Properties predicted by machine learning for possibly hypothetical materials.

amorphous Si63Fe21Zn10Na6 oxide by ML-r2SCAN with HSE06's shift (remark: a learned potential made the glass; this method failed a lab check) -> estimated Tauc bandgap Eg 4.70 eV
non-crystalline As7Sb55Se38 by ML-r2SCAN with HSE06's shift (remark: a learned potential made the glass; this method failed a lab check) -> estimated Tauc bandgap Eg 0.54 eV
non-crystalline (Al2O3)0.443(P2O5)0.197(MgO)0.361 by ML-r2SCAN with HSE06's shift (remark: a learned potential made the glass; this method failed a lab check) -> estimated Tauc bandgap Eg 6.06 eV
non-crystalline Bi0.8B0.2O1.036N0.309 by ML-r2SCAN with HSE06's shift (remark: a learned potential made the glass; this method failed a lab check) -> estimated Tauc bandgap Eg 2.61 eV
non-crystalline Ga10Te6Se84 by ML-r2SCAN with HSE06's shift (remark: a learned potential made the glass; this method failed a lab check) -> estimated Tauc bandgap Eg 1.20 eV
non-crystalline (SiO2)0.75(La2O3)0.231(Ta2O5)0.019 by ML-r2SCAN with HSE06's shift (remark: a learned potential made the glass; this method failed a lab check) -> estimated Tauc bandgap Eg 6.25 eV
non-crystalline Ge25Sb23Te52 by ML-r2SCAN with HSE06's shift (remark: a learned potential made the glass; this method failed a lab check) -> estimated Tauc bandgap Eg 0.48 eV
non-crystalline (TeO2)0.702(SiO2)0.234(Sc2O3)0.064 by ML-r2SCAN with HSE06's shift (remark: a learned potential made the glass; this method failed a lab check) -> estimated Tauc bandgap Eg 3.75 eV
non-crystalline Ge30As40Te19Se11 by ML-r2SCAN with HSE06's shift (remark: a learned potential made the glass; this method failed a lab check) -> estimated Tauc bandgap Eg 0.62 eV
non-crystalline Sn32In21Se47 by ML-r2SCAN with HSE06's shift (remark: a learned potential made the glass; this method failed a lab check) -> estimated Tauc bandgap Eg 0.55 eV
a-Bi64Ge24Si12 by ML-r2SCAN with HSE06's shift (remark: a learned potential made the glass; this method failed a lab check) -> estimated Tauc bandgap Eg 0.61 eV
non-crystalline (Bi2O3)0.79(Al2O3)0.11(Nb2O5)0.1 by ML-r2SCAN with HSE06's shift (remark: a learned potential made the glass; this method failed a lab check) -> estimated Tauc bandgap Eg 3.26 eV
non-crystalline (Nb2O5)0.389(TiO2)0.306(GeO2)0.306 by ML-r2SCAN with HSE06's shift (remark: a learned potential made the glass; this method failed a lab check) -> estimated Tauc bandgap Eg 4.24 eV
amorphous Si57Zr29Ca14 oxide by ML-r2SCAN with HSE06's shift (remark: a learned potential made the glass; this method failed a lab check) -> estimated Tauc bandgap Eg 5.81 eV
amorphous SiO₂-ZrO₂-Al₂O₃ (26.5 mol% ZrO₂ and 10.5 mol% Al₂O₃, balance SiO₂) by ML-r2SCAN with HSE06's shift (remark: a learned potential made the glass; this method failed a lab check) -> estimated Tauc bandgap Eg 5.79 eV
amorphous Ge29Si23Ga11Te37 by ML-r2SCAN with HSE06's shift (remark: a learned potential made the glass; this method failed a lab check) -> estimated Tauc bandgap Eg 0.67 eV